Surrogate-model predictions

According to ML-r2SCAN, S migration by the interstitial mechanism in CdTe (F-43m) (zinc-blende, charge +2) has a migration barrier of 0.63 eV.